Estimated by a model fitted to DFT

monoclinic HfO$_{2}$ (P2$_{1}$/c, no. 14), Sc dopant on a Hf site adjacent to the N interstitial; ML-predicted HSE06 hybrid DFT (remark: shallow levels aren't counted); E(2-/0) - E$_{VBM}$: 2.9 eV